Machine-learning estimates, not calculations

estimated HSE06 predicts that the Mn_Hf-N_O complex in monoclinic HfO2 has a binding energy when E_F lies at the host's own trapped hole's level of -0.36 eV. surrogate HSE06 predicts that Sc substituting for Ga beside Cl on the N site in hexagonal GaN has a binding energy (positive if they attract) (Cl_N(0) + Sc_Ga(0) → Cl_N–Sc_Ga(0)) of 0.26 eV.